Machine-learning estimates, not calculations

YMg(110) on top of lithium triborate (100) by estimated r2SCAN+rVV10 (remark: this method failed a lab check: work of separation) => interface separation energy 1.24 J m-2
Fm-3m K2Se(110) on R-3m B6O(01-12) by estimated r2SCAN+rVV10 => interface separation energy 0.98 J m-2
copper diselenide (101) on top of zinc gallium telluride (100) by estimated r2SCAN+rVV10 (remark: this method failed a lab check: work of separation) => interface separation energy 0.26 J m-2
indium phosphide (110) on top of rubidium hexachloroplumbate (110) by estimated r2SCAN+rVV10 => interface separation energy 0.82 J m-2
trichromium silicide (111) on top of tungsten diselenide (0001) by estimated r2SCAN+rVV10 (remark: this method failed a lab check: work of separation) => interface separation energy 1.33 J m-2
PaIr3(110) on top of strontium hafnate (010) by estimated r2SCAN+rVV10 (remark: this method failed a lab check: work of separation) => interface separation energy 2.31 J m-2
Mo3Ge(110) on top of titanium monosilicide (001) by estimated r2SCAN+rVV10 => interface separation energy 4.05 J m-2
P63/mmc Ti2AlN(0001) on Pmmn Cu3Al(100) by estimated r2SCAN+rVV10 => interface separation energy 4.29 J m-2
Ir2Si(001) on top of rhodium silicide (110) by estimated r2SCAN+rVV10 => interface separation energy 3.67 J m-2
hafnium germanate (001) on top of SiC2N4(100) by estimated r2SCAN+rVV10 => interface separation energy 1.21 J m-2
thorium monotelluride (110) on top of silver aluminum telluride (110) by estimated r2SCAN+rVV10 (remark: this method failed a lab check: work of separation) => interface separation energy 0.91 J m-2
P4/mmm SrNb4O6(001) on Fm-3m Rh2P(100) by estimated r2SCAN+rVV10 => interface separation energy 2.26 J m-2
sodium pentasulfide (011) on top of calcium oxide (100) by estimated r2SCAN+rVV10 => interface separation energy 0.29 J m-2
P21/c Pd7Se2(10-1) on P42/mnm MoO2(001) by estimated r2SCAN+rVV10 => interface separation energy 1.62 J m-2
sodium(110) on top of InGaO3(10-10) by estimated r2SCAN+rVV10 (remark: this method failed a lab check: work of separation) => interface separation energy 1.5 J m-2
platinum silicide (011) on top of diplatinum silicide (101) by estimated r2SCAN+rVV10 => interface separation energy 2.45 J m-2